PdY$_2$Zn$_5$ (I4/mmm, No. 139) by ML-r2SCAN -> largest principal plasma frequency 4.94 eV
Ca$_2$La$_{18}$Pr$_{12}$Y$_3$Ag$_{10}$ (P$\bar{3}$m1, No. 164) by ML-r2SCAN -> largest principal plasma frequency 2.12 eV
MnCo3Sn2S8 (Imm2) by ML-r2SCAN -> largest principal plasma frequency 1.22 eV
Y3Zr2AlZn4Au (P63/mmc) by ML-r2SCAN -> largest principal plasma frequency 2.73 eV
Ca$_5$V$_2$Sb (I4/mcm, No. 140) by ML-r2SCAN -> largest principal plasma frequency 1.64 eV
Sr$_2$Pt$_3$CuAl$_4$ (P$\bar{4}$m2, No. 115) by ML-r2SCAN -> largest principal plasma frequency 5.22 eV
BaCaAu$_4$Pd$_2$ (R$\bar{3}$m, No. 166) by ML-r2SCAN+rVV10 -> largest principal plasma frequency 4.87 eV
ThIr$_2$Ge$_2$ (P4/nmm, No. 129) by ML-r2SCAN -> largest principal plasma frequency 4.26 eV
CrBa$_{15}$Si$_4$ (P4/mmm, No. 123) by ML-r2SCAN -> largest principal plasma frequency 1.41 eV
VMnCo$_4$Ga$_2$ (R$\bar{3}$m, No. 166) by ML-r2SCAN -> largest principal plasma frequency 2.64 eV
YZn$_3$ (I$\bar{4}$m2, No. 119) by ML-r2SCAN -> largest principal plasma frequency 4.43 eV
Zr$_4$NbRu$_5$ (P4/mmm, No. 123) by ML-r2SCAN -> largest principal plasma frequency 4.13 eV
Mg$_4$Sc$_4$MnSi$_2$H$_{10}$ (I$\bar{4}$m2, No. 119) by ML-r2SCAN -> largest principal plasma frequency 2.13 eV
CaCu$_2$ (C2/m, No. 12) by ML-r2SCAN -> largest principal plasma frequency 5.59 eV
Mg3Pt12Al (C2/m) by ML-r2SCAN -> largest principal plasma frequency 4.88 eV
HfZrGe$_2$ (Pmc2$_1$, No. 26) by ML-r2SCAN -> largest principal plasma frequency 2.66 eV